- amorphous Ge56N29B15 oxide: ML-r2SCAN+rVV10 (remark: a learned potential made the glass) formation energy relative to the pure elements -1.73 eV/atom
- non-crystalline Te-Ge-As (23 at.% Ge and 16 at.% As, balance Te): ML-r2SCAN+rVV10 (remark: a learned potential made the glass) formation energy relative to the pure elements 0.08 eV/atom
- non-crystalline tin boron gallium oxide (Sn<sub>0.59</sub>B<sub>0.22</sub>Ga<sub>0.19</sub>O<sub>1.795</sub>): ML-r2SCAN+rVV10 (remark: a learned potential made the glass) formation energy relative to the pure elements -1.90 eV/atom
- glassy La$_{2}$O$_{3}$–Y$_{2}$O$_{3}$–SiO$_{2}$ (55.6 mol% La$_{2}$O$_{3}$, 29.6 mol% Y$_{2}$O$_{3}$, 14.8 mol% SiO$_{2}$): ML-r2SCAN+rVV10 (remark: a learned potential made the glass) formation energy relative to the pure elements -3.70 eV/atom
- non-crystalline P-B-Ge-Nb (17 at.% B, 9 at.% Ge and 7 at.% Nb, balance P): ML-r2SCAN (remark: a learned potential made the glass) formation energy relative to the pure elements -0.09 eV/atom
- amorphous In94H6 at 2.149 g/cm³: ML-r2SCAN+rVV10 (remark: a learned potential made the glass) formation energy relative to the pure elements -0.01 eV/atom
- a-Y<sub>4</sub>Mg: ML-r2SCAN (remark: a learned potential made the glass) formation energy relative to the pure elements 0.08 eV/atom
- non-crystalline W-B-Si (43 at.% B and 8 at.% Si, balance W): ML-r2SCAN (remark: a learned potential made the glass) formation energy relative to the pure elements 0.05 eV/atom
- non-crystalline Te-As-Sb-Sn (35 at.% As, 11 at.% Sb and 10 at.% Sn, balance Te): ML-r2SCAN+rVV10 (remark: a learned potential made the glass) formation energy relative to the pure elements 0.05 eV/atom
- non-crystalline Si-Ge-Hf-O (cation ratio Si:Ge:Hf = 45:39:16): ML-r2SCAN+rVV10 (remark: a learned potential made the glass) formation energy relative to the pure elements -2.57 eV/atom
- non-crystalline zinc tantalum zirconium oxide (Zn<sub>0.54</sub>Ta<sub>0.38</sub>Zr<sub>0.08</sub>O<sub>1.65</sub>): ML-r2SCAN+rVV10 (remark: a learned potential made the glass) formation energy relative to the pure elements -2.51 eV/atom
- amorphous Hf73Fe27 oxide: ML-r2SCAN+rVV10 (remark: a learned potential made the glass) formation energy relative to the pure elements -3.37 eV/atom